A fitted model's guesses for known or invented materials (not calculations).

Calculations on WKCsS4 in P21/m with ML-r2SCAN yield an electronic permittivity of 3.85.